Output of a DFT surrogate (not first-principles results):

ML-r²SCAN+rVV10 with HSE06 band edges gives R-3m GaGeTe(0001) on P63/mmc Na3P(10-10) a valence offset (film less substrate) of -0.3 eV.